Surrogate-model predictions

F-43m BAs(110) on P4/nmm BaHCl(001) by ML-predicted r²SCAN+rVV10 → separation work 0.25 J/m2
Pm-3m MgPd(111) on Cmce Ga(100) by ML-predicted r²SCAN+rVV10 → separation work 2.78 J/m2
Mg-terminated KMgF₃ (001) (cubic perovskite type)–K (110) interface by ML-predicted r²SCAN+rVV10 (remark: this method failed a lab check: a work of adhesion's change between two substrates) → ideal work of separation (W_sep) 0.32 J/m2
cubic Ca (100)/tetragonal BaSrTi₂O₆ (110) [perovskite (100)] stack by ML-predicted r²SCAN+rVV10 (remark: this method failed a lab check: work of separation) → separation work 2.83 J/m2
rhombohedral Sr₂NI (101̄4)/cubic Li₃Sb (111) stack by ML-predicted r²SCAN+rVV10 → separation work 0.81 J/m2
CuAu(101) on YVO4(110) (zircon structure) by ML-predicted r²SCAN+rVV10 (remark: this method failed a lab check: a work of adhesion's change between two substrates) → ideal work of separation (W_sep) 0.61 J/m2
defect chalcopyrite ZnIn₂Se₄ (100)/orthorhombic Sr₂In₂O₅ (100) stack by ML-predicted r²SCAN+rVV10 → separation work 1.25 J/m2
P63/mmc Hf2S(10-12) on Fm-3m Ag(111) by ML-predicted r²SCAN+rVV10 → separation work 2.56 J/m2
hexagonal Zn (0001)/triclinic CaGe₂O₅ (010) stack by ML-predicted r²SCAN+rVV10 (remark: this method failed a lab check: work of separation) → separation work 0.52 J/m2
CsCl-type NdCd (100)/fluorite ThO₂ (110) stack by ML-predicted r²SCAN+rVV10 (remark: this method failed a lab check: work of separation) → separation work 1.75 J/m2
AlN (101̄0) (wurtzite type)–Cu (111) interface by ML-predicted r²SCAN+rVV10 (remark: this method failed its lab check) → ideal work of separation (W_sep) 2.09 J/m2
rhombohedral Ni₃C (011̄2)/cubic Fe (110) stack by ML-predicted r²SCAN+rVV10 → separation work 4.22 J/m2
tetragonal ThOTe (001)/cubic RuSi (100) stack by ML-predicted r²SCAN+rVV10 → separation work 0.86 J/m2
orthorhombic FeAl₃Si₂ (001)/rock-salt KF (100) stack by ML-predicted r²SCAN+rVV10 (remark: this method failed a lab check: work of separation) → separation work 0.62 J/m2
AlB2-type YSi₂ (101̄0)/tetragonal SnO₂ (110) stack by ML-predicted r²SCAN+rVV10 (remark: this method failed a lab check: work of separation) → separation work 1.35 J/m2
orthorhombic Cs₂Se₃ (110)/orthorhombic Ag₂BaSnS₄ (010) stack by ML-predicted r²SCAN+rVV10 → separation work 0.46 J/m2
MgWO₄ (1̄11) (wolframite type)–La (111) interface by ML-predicted r²SCAN+rVV10 (remark: this method failed a lab check: a work of adhesion's change between two substrates) → ideal work of separation (W_sep) 1.74 J/m2
fcc Ac (110)/cubic SrTiO₃ (110) stack by ML-predicted r²SCAN+rVV10 (remark: this method failed a lab check: work of separation) → separation work 1.8 J/m2
Cmcm ScSi(001) on P63/mmc Mg(10-11) by ML-predicted r²SCAN+rVV10 → separation work 1.43 J/m2
cubic DyH₂ (111)/trigonal Mg₃Nb₆O₁₁ (101̄0) stack by ML-predicted r²SCAN+rVV10 (remark: this method failed a lab check: work of separation) → separation work 2.25 J/m2
cubic LaMg₂ (110)/cubic InAs (110) stack by ML-predicted r²SCAN+rVV10 (remark: this method failed a lab check: work of separation) → separation work 1.88 J/m2
Pm-3m BaSnO3(100) on Fm-3m Rb2Se(111) by ML-predicted r²SCAN+rVV10 → separation work 0.57 J/m2
cubic Nb₃Sn (111)/rhombohedral CdCl₂ (0001) stack by ML-predicted r²SCAN+rVV10 (remark: this method failed a lab check: work of separation) → separation work 0.6 J/m2
tetragonal ZnF₂ (110)/monoclinic HfSe₃ (001) stack by ML-predicted r²SCAN+rVV10 → separation work 0.25 J/m2